Machine-learning estimates, not calculations

a face-centered cubic Rh(111)/cubic Sc3InN(100) stack was studied in ML-r2SCAN+rVV10, where its ideal work of separation equals 4.2 J/m².
R-3c NaNO3(10-14) on I4/mcm Ba3SiO5(112) was studied in ML-r2SCAN+rVV10, where its ideal work of separation equals 0.4 J/m².
an orthorhombic CoB(001)/hexagonal Cr2AlC(0001) stack was studied in ML-r2SCAN+rVV10, where its ideal work of separation equals 5.1 J/m².
a cubic TaC(100)/trigonal Ni2In3(10-10) stack was studied in ML-r2SCAN+rVV10, where its ideal work of separation equals 2.1 J/m².
a cubic AlSb(110)/rhombohedral TlBiS2(10-14) stack was studied in ML-r2SCAN+rVV10, where its ideal work of separation equals 0.8 J/m².
Within ML-r2SCAN+rVV10, I4/mcm Ir3Si(101) on R-3c Ni3C(10-14) is found to have an ideal work of separation of 4.3 J/m².
an orthorhombic Ca2Si(001)/ferroelectric orthorhombic HfO2(100) stack was studied in ML-r2SCAN+rVV10, where its ideal work of separation equals 1.3 J/m².
Within ML-r2SCAN+rVV10, C2/c Cu6Sn5(100) on Pm-3m Ni3Ge(110) is found to have an ideal work of separation of 3.3 J/m².